PdBaSb [#198] / ML-r²SCAN+rVV10 / sunlight absorbed by an opaque piece 55 %
BaCdS<sub>2</sub> [#33] / ML-HSE06 hybrid DFT / birefringence 0.04